Machine-learning estimates, not calculations

1. h-BN in P63/mmc, substitutional Be on the B sublattice next to substitutional Zr on the B sublattice: ML-estimated HSE06 binding energy for Be_B(-1) + Zr_B(0) → Be_B–Zr_B(-1) 0.38 eV
2. cubic Y2O3 in Ia-3, one Mo atom in place of a host Y atom as a nearest neighbour of the Sb-on-Y substitution: ML-HSE06 binding energy of the neutral pair 0.51 eV
3. c-BAs, vacancy of B next to interstitial Fe: ML-estimated HSE06 energy gain upon v_B(-2) + Fe_i(0) → v_B–Fe_i(-2) 2.34 eV
4. alpha-quartz SiO2 in P3221, nearest-neighbor pair of substitutional tellurium on the oxygen sublattice and a F_O substitution: surrogate HSE06 stabilization energy of the pair in F_O(+1) + Te_O(0) → F_O–Te_O(+1) 0.95 eV
5. wurtzite ZnO, Y at a site normally held by Zn in the first coordination shell of one F atom in place of a host O atom: estimated HSE06 binding energy (attraction positive) for F_O(+1) + Y_Zn(+1) → F_O–Y_Zn(+2) -0.54 eV
6. monoclinic ZrO2, Ge at a site normally held by Zr as a nearest neighbour of In occupying one Zr site: ML-predicted HSE06 binding energy for Ge_Zr(+1) + In_Zr(0) → Ge_Zr–In_Zr(+1) 0.42 eV
7. InGaZnO4 in P2/m, hafnium on the gallium site next to rhenium on the indium site, an ordered alloy: ML-predicted HSE06 neutral-state association energy 0.2 eV
8. diamond, Hf substituting for C paired with Sn on the C site: ML-HSE06 binding energy (positive if they attract) (Fermi level at the conduction band's bottom) -1.33 eV
9. theta-Al2O3, As on Al's site next to B on Al's site: ML-predicted HSE06 binding energy of the complex formed via As_Al(+2) + B_Al(0) → As_Al–B_Al(+2) 0.21 eV
10. silicon, Pd on Si's site next to interstitial Mn: ML-predicted HSE06 binding energy (positive if they attract) (Pd_Si(-1) + Mn_i(0) → Pd_Si–Mn_i(-1)) 1.43 eV
11. β-Si3N4, substitutional Na on the Si site in the first coordination shell of a single Ti atom replacing Si: estimated HSE06 reaction energy gain for Na_Si(-2) + Ti_Si(0) → Na_Si–Ti_Si(-2) 0.43 eV
12. ZB InP, nearest-neighbour pair of Si on the P sublattice and the Mg_In substitutional defect: surrogate HSE06 binding energy (positive if they attract) (Mg_In(-1) + Si_P(-1) + h⁺ → Mg_In–Si_P(-1)) -0.04 eV
13. HfZrO4 in Pc, Ta_Hf substitution beside Ge substituting for Zr, an ordered alloy: estimated HSE06 neutral-state association energy 0.49 eV
14. monoclinic HfO2, nearest-neighbor pair of Ca at a Hf site and an As_Hf substitution: ML-estimated HSE06 pair binding energy (As_Hf(-3) + Ca_Hf(-2) → As_Hf–Ca_Hf(-5)) -0.94 eV
15. zinc-blende GaP, S on P's site next to Se on P's site: ML-estimated HSE06 binding energy (positive if they attract) (S_P(+1) + Se_P(+1) → S_P–Se_P(+2)) -0.34 eV
16. quartz-type GeO2, C_O-F_O complex: surrogate HSE06 neutral complex dissociation energy 2.63 eV
17. α-BeO, In_Be-Na_Be complex: surrogate HSE06 binding energy of the +1 complex 0.3 eV
18. rock-salt MgO, Ba_Mg-Y_Mg pair: ML-estimated HSE06 binding energy of the -1 complex 0.28 eV
19. 4H-SiC, first-neighbour pair formed by Se on the Si sublattice and a single Fe interstitial: estimated HSE06 binding energy, neutral complex from neutral partners 0.79 eV
20. CuAu-I ordered InGaAs2 in P-4m2, Mg on In's site next to Zn on Ga's site, an ordered alloy: ML-predicted HSE06 complex binding energy, Mg_In(-1) + Zn_Ga(-1) + h⁺ → Mg_In–Zn_Ga(-1) -0.11 eV
21. bixbyite In2O3 in Ia-3, Ca on In's site next to a vacancy of O: estimated HSE06 binding energy (attraction positive) for Ca_In(0) + v_O(+2) → Ca_In–v_O(+2) 0.47 eV
22. anatase TiO2 in I41/amd, Y at a site normally held by Ti and the C-on-Ti substitution side by side: ML-HSE06 binding energy when E_F lies at the conduction band's bottom 0.51 eV
23. cuprite Cu2O, Al substituting for Cu paired with Cl at an O site: ML-estimated HSE06 E_B (neutral) 0.17 eV
24. bulk 2H-WS2, Re on W's site next to interstitial Na: surrogate HSE06 pair binding energy at total charge +2 -0.6 eV
25. zinc-blende SiGe in F-43m, first-neighbour pair formed by the O-on-Ge substitution and substitutional Al on the Ge site, an ordered alloy: ML-HSE06 energy released by the reaction Al_Ge(-1) + O_Ge(0) → Al_Ge–O_Ge(-1) 0.53 eV
26. orthorhombic Si2N2O, complex of a Ge_Si substitution and an O_i interstitial: ML-HSE06 binding energy (attraction positive) for Ge_Si(0) + O_i(-2) → Ge_Si–O_i(-2) 0.33 eV
27. diamond-cubic Ge, nearest-neighbor pair of a Be interstitial and a Be atom at an interstitial site: surrogate HSE06 binding energy (attraction positive) for Be_i(0) + Be_i(+2) → Be_i–Be_i(+2) 1.17 eV
28. w-AlN, nearest-neighbor pair of N in place of one Al atom and Mg replacing an Al atom: ML-predicted HSE06 complex binding energy, Mg_Al(-1) + N_Al(0) → Mg_Al–N_Al(-1) 0.45 eV
29. ZB GaAs, complex of a single Na interstitial and Cu substituting for Ga at nearest-neighbour separation: ML-estimated HSE06 pair binding energy at total charge 0 0.52 eV
30. beta-Ga2O3, complex of a Ga atom at an interstitial site and interstitial O: estimated HSE06 neutral complex dissociation energy 4.15 eV
31. wurtzite GaN, Br on the N sublattice and one W atom in place of a host Ga atom side by side: ML-HSE06 complex binding energy with E_F at mid-gap -1.02 eV
32. cubic CaF2, first-neighbour pair formed by the Te-on-F substitution and Ga substituting for Ca: surrogate HSE06 equilibrium binding energy at the conduction band's bottom 0.63 eV